Calculated results with some random noise added

Compound  Space group  Case  Theory  Remark  Result
rutile TiO<sub>2</sub>  -  hydrogen interstitial next to titanium-site magnesium  approximate hybrid DFT (HSE06)  sensitive to the host's soft mode; the host may rearrange around Mg_Ti–H_i(+2); the host may rearrange around Mg_Ti–H_i(+1)  transition level above valence band (+2/+1) 0.49 eV
alpha-GaN  -  gallium-site lithium next to gallium-site cadmium  approximate hybrid DFT (HSE06)  the host may rearrange around Cd_Ga–Li_Ga(+1); the host may rearrange around Cd_Ga–Li_Ga(0)  transition level above valence band (+1/0) -0.13 eV
monoclinic HfO2  P21/c  Al on Hf's site next to Y on Hf's site  approximate hybrid DFT (HSE06)  the host may rearrange around Al_Hf–Y_Hf(0)  transition level above valence band (0/-2) 1.59 eV
α-quartz SiO<sub>2</sub>  -  silicon-site magnesium next to silicon-site germanium  approximate hybrid DFT (HSE06)  -  transition level above valence band (-1/-2) 2.75 eV